CrNi$_7$ (space group Fm$\bar{3}$m) / ML-DFT (r2SCAN) / bulk modulus K: 204 GPa
MgPdZn (space group Cmcm) / ML-DFT (r2SCAN) / bulk modulus K: 98 GPa